# Neural-network predictions for known or invented materials (not calculations)

a-FeCoP (atomic ratio Fe:Co:P = 49:36:15) by ML-DFT-r2SCAN (remark: a learned potential made the glass) → mass density (ρ) 7.68 g cm⁻³